Rough figures, taken from calculations and perturbed at random.

Q: What is the approximate r2SCAN meta-GGA metastable (0/-) level relative to the valence band maximum for Si on B's site in BN (F-43m)? A: about 5.52 eV.
Checked the approximate r2SCAN meta-GGA unrelaxed Wad for the largely disordered Ca/amorphous Al2O3 interface, with 4.5 O/nm² at the interface (remark: a learned potential made the glass) and got about 2.6 J/m^2.
The segregation energy at the most favorable site obtained with approximate r2SCAN meta-GGA for Zr solute in Al at 450 K is about -0.8 eV.
We report the approximate r2SCAN (VASP, relaxed) segregation energy with respect to a bulk site for substitutional Ga on Si site 1 of plane 4, with 4 Si nearest neighbors, in sample 3 of an amorphous Ti0.50Si0.50 contact to Si as -0.8 eV.
For Fe(110) [Im-3m] on Ni2In3(01-11) [P-3m1], the ideal work of separation (W_sep) expected from approximate r2SCAN+rVV10 is about 2.74 J/m^2.
Q: What is the approximate HSE06 hybrid DFT complex binding energy (energy cost of separating the pair) for neutral pair from neutral constituents for the B-F pair (B_{Mg}–F_{O}) in MgO (Fm-3m) (remark: B_Mg–F_O can rearrange into a lower defect)? A: about 1.79 eV.
For a system consisting of a PbZrxSn1−xO3 (x = 0.75)/PbHfO3 heterostructure, pseudomorphic on LaScO3(001) (remark: this method failed a lab check: barrier for electrons), the approximate dielectric-dependent hybrid+SOC conduction band lineup (PbHfO3 measured from PbZr0.75Sn0.25O3) is 0.0 eV.
Approximate HSE06 hybrid DFT predicts the (+/0) level relative to the valence band maximum for Al-site Ti (Ti_{Al}) in sapphire (Al2O3) to be 3.64 eV.
We report the approximate HSE06 hybrid DFT complex binding energy (energy cost of separating the pair) for (Ca_{Al}–Cu_{i})^{2-} formed from Ca_{Al}^{-} + Cu_{i}^{-} for the Ca-Cu pair (Ca_{Al}–Cu_{i}) in sapphire (Al2O3) (remark: the host may rearrange around Ca_Al–Cu_i(-2); the host may rearrange around Cu_i(-1)) as 0.73 eV.
In the case of a (10-13) GB in Ru with C substituting for Ru at the site of large Voronoi volume, the average segregation energy per defect from approximate HSE06 (VASP, on a learned potential's structure, coarse mesh) is about 1.32 eV.
For substitutional C on Ge or Si sites at the Si0.5Ge0.5/Si(001) interface (1.69·10¹⁴ at./cm²) (remark: the alloy is an ordered stand-in), we find the approximate r2SCAN meta-GGA ΔE_seg (Si0.5Ge0.5 bulk → interface) to be -0.31 eV.
Next is the La-Sc pair (La_{Zr}–Sc_{Hf}) in ordered Hf0.5Zr0.5O2 (Pc, compositionally ordered alloy), where approximate r2SCAN meta-GGA puts the metastable (0/-) level relative to the valence band maximum at 0.69 eV.
Our approximate HSE06 hybrid DFT estimate of the complex binding energy (energy cost of separating the pair) for EF at midgap for the Si-Te pair (Si_{As}–Te_{As}) in cubic GaAs is -0.03 eV.
For reference, the approximate r2SCAN+rVV10 with HSE06 band edges conduction band lineup (SiO2 measured from Ga2O3) for the SiO2(101) [P41212]/Ga2O3(0001) [R-3c] interface is 3.28 eV.
The approximate r2SCAN+rVV10 with HSE06 band edges number for the valence band lineup (YF3 measured from K2Se) of Pnma YF3(010) on Fm-3m K2Se(110) is -4.61 eV.
If you need the migration barrier in all three dimensions for interstitial Ge diffusion in zincblende GaP (+2 charge state), approximate r2SCAN meta-GGA gives about 1.39 eV.
When the B-vacancy pair (B_{Al}–Va_{N}) in wurtzite AlN (remark: B_Al–v_N can rearrange into a lower defect) is treated with approximate PBE0, the complex binding energy (energy cost of separating the pair) for (B_{Al}–Va_{N})^{-} formed from B_{Al}^{0} + Va_{N}^{-} is about 0.9 eV.
